# Learned estimates of DFT results for materials that may not exist (not calculations)

gallium arsenide/ZnS0.6875Se0.0625Te0.25 interface, pseudomorphic on GaP(001) by ML-HSE06 with spin–orbit coupling (remark: this method failed a lab check) -> electron barrier from the first layer into the second 0.03 eV
Hg0.1875Mg0.8125Te/Cd0.5625Mg0.4375Se0.3125Te0.6875 interface, pseudomorphic on CdTe(001) by ML-HSE06 with spin–orbit coupling (remark: this method failed a lab check) -> electron barrier from the first layer into the second -0.28 eV
In0.625Al0.375As0.9375Sb0.0625/In0.4375Al0.4375Ga0.125As on InP(001) by ML-HSE06 with spin–orbit coupling (remark: this method failed a lab check) -> electron barrier from the first layer into the second 0.12 eV
In0.5625Ga0.4375As/GaAs on GaAs(001) by ML-HSE06 with spin–orbit coupling (remark: this method failed a lab check) -> electron barrier from the first layer into the second 0.41 eV
Al0.8125Ga0.1875P/GaAs on Si(110) by ML-HSE06 with spin–orbit coupling (remark: this method failed a lab check) -> electron barrier from the first layer into the second 0.24 eV
Al0.9375Ga0.0625As/InP on GaAs(001) by ML-HSE06 with spin–orbit coupling (remark: this method failed a lab check) -> electron barrier from the first layer into the second -0.33 eV
indium arsenide/In0.375Ga0.625As interface, pseudomorphic on InP(001) by ML-HSE06 with spin–orbit coupling (remark: this method failed a lab check) -> electron barrier from the first layer into the second 0.18 eV
AlAs0.125Sb0.875/In0.3125Al0.6875As0.25Sb0.75 on GaAs(110) by ML-HSE06 with spin–orbit coupling (remark: this method failed a lab check) -> electron barrier from the first layer into the second 0.08 eV